{"formula": "Pt alloyed with Zn (T = 450 K)", "xc": "ML-r2SCAN meta-GGA", "grain boundary segregation free energy [eV]": 0.00}
{"formula": "crystalline Mg3Be on amorphous Al2O3 with 2 O/nm² between them", "xc": "ML-r2SCAN meta-GGA", "remark": "a learned potential made the glass; this method failed a lab check", "effective metal work function [eV]": 3.26}